Machine-learning estimates, not calculations

[ML-HSE06] monoclinic HfO2 [P2_1/c], complex formed by vanadium at an interstitial site and F at an interstitial site: binding energy Eb (> 0 is attractive) for F_i⁻ + vanadium_i⁺ → (F_i-vanadium_i)⁰ = 0.58 eV